Estimates for ideal, clean interfaces

formula	theory	work of interfacial separation [J m-2]
AuSn(10-11) with an Ag(100) overlayer	estimated r2SCAN+rVV10	1.71